compound, space group, case, functional, remark, result
BiCrCu4O9Re2, #12, -, ML-r2SCAN+U, -, shear elastic modulus 50 GPa
AgAuTeS3, P21/c, -, ML-HSE06, -, formation energy from the elements -0.06 eV atom⁻¹
Nb3Sn contact on InAs(110), -, -, ML-r2SCAN with HSE06 band edges, this method failed a lab check, Schottky barrier to the conduction band -0.42 eV
Ba3TeO4Cl2, Amm2, -, ML-r²SCAN, -, bulk modulus B 42.5 GPa
amorphous Hf69Al31 oxide, -, -, ML-r²SCAN, a learned potential made the glass, ε_s 16.2
crystalline Ta3Nb on amorphous HfO2, -, -, ML-r²SCAN, a learned potential made the glass; this method failed a lab check, effective work function 3.76 eV
BePt3O6, Cmmm, Be vacancy, ML-HSE06, further charges may be stable, (-/0) level relative to the valence band maximum 0.03 eV
Ca7MgO16Zn8, #8, -, ML-HSE06, -, estimated bandgap energy 3.61 eV
H6PtRa2, #64, point defect Sn(H), ML-r2SCAN with HSE06 band edges, further charges may be stable, (-/0) level relative to the valence band maximum 1.88 eV
Ag8Ba16BiO32Sc7, #139, -, ML-HSE06, -, estimated bandgap energy 2.77 eV
CdHfS5Sr2, #36, -, ML-r²SCAN, without LO-TO splitting, highest Γ-point phonon frequency 358 1/cm
BaF6Ge, #148, at 300 K, ML-r²SCAN, -, isotopically pure lattice thermal conductivity 2.16 W/(m K)